# ML estimates for real and hypothetical materials (not first-principles results)

Crystal  Space group  Case  Functional  Median speed (heat carriers) [km/s]
SnS3  P-1  at 300 K  ML-r2SCAN+rVV10  1.96